{"compound": "Hf5TaN6", "space_group": "C2/m", "method": "ML-r²SCAN", "imaginary dielectric function ε_2 (interband only) at 1.5 eV": 8.0}
{"compound": "Sc6TeSe2S3", "space_group": "C2/m", "method": "ML-r2SCAN+rVV10", "imaginary dielectric function ε_2 (interband only) at 1.5 eV": 12.3}
{"compound": "Pt5 Sn3 Sr1", "space_group": "Cmcm, orthorhombic", "method": "ML-r²SCAN", "imaginary dielectric function ε_2 (interband only) at 1.5 eV": 24.1}
{"compound": "As1 Co2 Pt2 Rh2 Si1", "space_group": "I4mm, tetragonal", "method": "ML-r²SCAN", "imaginary dielectric function ε_2 (interband only) at 1.5 eV": 30.2}
{"compound": "ZrFe5CuGe3", "space_group": "I4/mcm", "method": "ML-r²SCAN", "imaginary dielectric function ε_2 (interband only) at 1.5 eV": 26.9}
{"compound": "Y4GeSbSe2", "space_group": "P2/m", "method": "ML-r2SCAN+rVV10", "imaginary dielectric function ε_2 (interband only) at 1.5 eV": 6.4}
{"compound": "Cu4 Ga1 Ti1", "space_group": "F-43m, cubic", "method": "ML-r²SCAN", "imaginary dielectric function ε_2 (interband only) at 1.5 eV": 50.6}
{"compound": "Ag1 Ni2 Pt2 Sc2 Ta1", "space_group": "P4/mmm, tetragonal", "method": "ML-r²SCAN", "imaginary dielectric function ε_2 (interband only) at 1.5 eV": 23.2}
{"compound": "PtAu2Sn4", "space_group": "Cmmm", "method": "ML-r²SCAN", "imaginary dielectric function ε_2 (interband only) at 1.5 eV": 30.1}
{"compound": "La3PdRh", "space_group": "C2/m", "method": "ML-r²SCAN", "imaginary dielectric function ε_2 (interband only) at 1.5 eV": 21.6}
{"compound": "La3Mg2Pd2Ge4", "space_group": "Immm", "method": "ML-r²SCAN", "imaginary dielectric function ε_2 (interband only) at 1.5 eV": 17.7}
{"compound": "RuNiGe", "space_group": "P-62m", "method": "ML-r²SCAN", "imaginary dielectric function ε_2 (interband only) at 1.5 eV": 29.0}